# A fitted model's guesses for real and hypothetical materials (not first-principles results)

When the neutral V(Si) defect in Al₇Sc₆Si₁₆ (Fm-3m, #225) (Si-rich) is calculated with ML-r2SCAN, the defect formation energy is -0.11 eV.